Surrogate-model predictions

Mo(100) with a NiAl(110) overlayer
functional: ML-predicted r2SCAN+rVV10
work of separation: 3.89 J/m²

P63/mmc Co(10-11) on P31c Si3N4(10-10)
functional: ML-predicted r2SCAN+rVV10
remark: this method failed a lab check: work of separation
work of separation: 2.7 J/m²

Cu3Al(100) with a Ta(110) overlayer
functional: ML-predicted r2SCAN+rVV10
work of separation: 4.06 J/m²

Ti3AlC(111) with a TiSe2(0001) overlayer
functional: ML-predicted r2SCAN+rVV10
work of separation: 2.18 J/m²